FeIr3Al2 in P4/mmm; ML-r2SCAN; plasma frequency along the direction where it is highest 4.46 eV
RuB2 on Si(001); ML-r²SCAN with HSE06 band edges (remark: this method failed a lab check); φBp 0.53 eV